Estimated by a model fitted to DFT

## VN(100) on Hf2N2S(01-11)
ML-predicted r2SCAN+rVV10 results
remark: this method failed a lab check: work of separation
work of separation (WoS): 1.2 J/m^2

## MoSi2(101) on MgCN2(11-20)
ML-predicted r2SCAN+rVV10 results
remark: this method failed a lab check: work of separation
work of separation (WoS): 0.7 J/m^2

## Y2BiO2(101) on Pt(111)
ML-predicted r2SCAN+rVV10 results
work of separation (WoS): 2.2 J/m^2

## ZrS(001) on Ba2Nb5O9(001)
ML-predicted r2SCAN+rVV10 results
work of separation (WoS): 1 J/m^2

## V3Sb(110) on Nb3Al2C(110)
ML-predicted r2SCAN+rVV10 results
work of separation (WoS): 5.3 J/m^2

## Ti3O(10-10) on rhombohedral Al2O3(01-12)
ML-predicted r2SCAN+rVV10 results
remark: this method failed a lab check: work of separation
work of separation (WoS): 2.7 J/m^2

## R-3m NaErS2(10-14) on R-3m La2GeI2(0001)
ML-predicted r2SCAN+rVV10 results
work of separation (WoS): 0.2 J/m^2

## film of Sb(0001) on Ta-terminated Ta2AlC(0001)
ML-predicted r2SCAN+rVV10 results
remark: this method has passed no lab check, and failed one on pairs that react
interfacial cleavage energy: 2 J/m^2

## LuNbO4(22-1) on Si(111)
ML-predicted r2SCAN+rVV10 results
work of separation (WoS): 1.9 J/m^2

## TmTl(110) on NaLuS2(10-14)
ML-predicted r2SCAN+rVV10 results
remark: this method failed a lab check: work of separation
work of separation (WoS): 1.1 J/m^2

## TiAlN2(001) [rock salt (100)] on SrHCl(001)
ML-predicted r2SCAN+rVV10 results
remark: this method failed a lab check: work of separation
work of separation (WoS): 0.6 J/m^2

## P63/mmc VP(10-10) on Pm-3n Mo3Ga(100)
ML-predicted r2SCAN+rVV10 results
work of separation (WoS): 3.8 J/m^2

## Ge2As2Te5(0001) on RuAl2(001)
ML-predicted r2SCAN+rVV10 results
work of separation (WoS): 1.2 J/m^2

## Fm-3m Rh2P(110) on Fm-3m NaCl(100)
ML-predicted r2SCAN+rVV10 results
remark: this method failed a lab check: work of separation
work of separation (WoS): 0.4 J/m^2

## RuO2(101) on AlInN2(110) [wurtzite (10-10)]
ML-predicted r2SCAN+rVV10 results
remark: this method failed a lab check: work of separation
work of separation (WoS): 1.5 J/m^2

## film of Mg(0001) on HfSi(111)
ML-predicted r2SCAN+rVV10 results
remark: this method has passed no lab check, and failed one on pairs that react
interfacial cleavage energy: 1.9 J/m^2

## PrH2(111) on NiTiO3(0001)
ML-predicted r2SCAN+rVV10 results
remark: this method failed a lab check: work of separation
work of separation (WoS): 2 J/m^2

## film of Sr(111) on NaTaO3(120)
ML-predicted r2SCAN+rVV10 results
remark: this method failed a lab check: a work of adhesion's change between two substrates
interfacial cleavage energy: 1.1 J/m^2

## RhTe(10-10) on Au(100)
ML-predicted r2SCAN+rVV10 results
work of separation (WoS): 1.3 J/m^2

## LaMg3(111) on YNiSb(100)
ML-predicted r2SCAN+rVV10 results
remark: this method failed a lab check: work of separation
work of separation (WoS): 1.9 J/m^2

## Hf2Ge(112) on ZrTe2(0001)
ML-predicted r2SCAN+rVV10 results
work of separation (WoS): 1.5 J/m^2

## CrB(021) on Li2PdO2(011)
ML-predicted r2SCAN+rVV10 results
remark: this method failed a lab check: work of separation
work of separation (WoS): 2.7 J/m^2

## rhombohedral MoS2(0001) on DyCl3(001)
ML-predicted r2SCAN+rVV10 results
work of separation (WoS): 0.2 J/m^2

## Y2C3(110) on Rb2Se(110)
ML-predicted r2SCAN+rVV10 results
remark: this method failed a lab check: work of separation
work of separation (WoS): 1 J/m^2